Machine-learning estimates, not calculations

[ML-r2SCAN] monoclinic HfO2, Au atom at an interstitial site carrying total charge +1: rate-limiting migration barrier = 2.36 eV